| formula | symmetry | system | method | formation energy [eV] |
|---|---|---|---|---|
| GaSb | Pm-3m | neutral vacancy on the antimony sublattice, Sb-rich chemical potentials | ML-DFT-r2SCAN | 0.3 |
| Ba8BiSn2 | C2/m | neutral vacancy on the barium sublattice, Ba-rich chemical potentials | ML-DFT-r2SCAN | 0.6 |
| Hf3Mg9MnSc12Se30 | Cmmm | neutral vacancy on the manganese sublattice, Mn-rich chemical potentials | ML-r2SCAN+rVV10 | -0.3 |
| YZnAl2 | P4/mmm | neutral Y vacancy, Y-rich | ML-DFT-r2SCAN | 2.8 |
| HgTe3Zn2 | Cc | neutral vacancy on the zinc sublattice, Zn-rich chemical potentials | ML-r2SCAN+rVV10 | 2.1 |
| PaHfO2 | I41/amd | neutral O vacancy, O-rich | ML-DFT-r2SCAN | 6.2 |
| NaLaSe2 | C2/m | neutral Na vacancy, Na-rich | ML-r2SCAN+rVV10 | 3.6 |
| Ba3O12RbZn4 | Im-3m | neutral vacancy on the oxygen sublattice, O-rich chemical potentials | ML-DFT-r2SCAN | -0.5 |
| tribarium silicate | I4/mcm | neutral vacancy on the silicon sublattice, Si-rich chemical potentials | ML-DFT-r2SCAN | 12.9 |
| Mn3Ni4Pd8W | R-3m | neutral Ni vacancy, Ni-rich | ML-DFT-r2SCAN | 1.3 |
| C2HfTiW2 | P63/mmc | neutral vacancy on the carbon sublattice, C-rich chemical potentials | ML-DFT-r2SCAN | 2.1 |
| MnNaSSe | I212121 | neutral vacancy on the sodium sublattice, Na-rich chemical potentials | ML-DFT-r2SCAN | 3.0 |
| Ga3GeSr4 | P21/m | neutral vacancy on the germanium sublattice, Ge-rich chemical potentials | ML-DFT-r2SCAN | 2.3 |
| AlAuTa2 | Pmmm | neutral vacancy on the aluminum sublattice, Al-rich chemical potentials | ML-DFT-r2SCAN | 2.7 |
| Al2HfS3 | P21/m | neutral vacancy on the aluminum sublattice, Al-rich chemical potentials | ML-r2SCAN+rVV10 | 0.8 |
| Cu4O19Ru6 | I23 | neutral vacancy on the oxygen sublattice, O-rich chemical potentials | ML-DFT-r2SCAN | 1.8 |
| SrGe | Cmcm | neutral Ge vacancy, Ge-rich | ML-DFT-r2SCAN | 1.9 |
| Al4Ge3 | Fd-3m | neutral vacancy on the aluminum sublattice, Al-rich chemical potentials | ML-DFT-r2SCAN | 1.5 |
| Mg3OSn | Pnma | neutral vacancy on the tin sublattice, Sn-rich chemical potentials | ML-DFT-r2SCAN | 2.2 |
| Ag9Pd3Sr | C2/m | neutral vacancy on the silver sublattice, Ag-rich chemical potentials | ML-DFT-r2SCAN | 0.8 |
| Ba3PbS6U | R-3c | neutral vacancy on the lead sublattice, Pb-rich chemical potentials | ML-r2SCAN+rVV10 | 1.9 |
| BaMnIn2 | Cmcm | neutral In vacancy, In-rich | ML-DFT-r2SCAN | 1.4 |
| Y2PdS | Cmcm | neutral S vacancy, S-rich | ML-DFT-r2SCAN | 4.8 |
| Ba2RhCu2 | R-3m | neutral Cu vacancy, Cu-rich | ML-DFT-r2SCAN | 0.5 |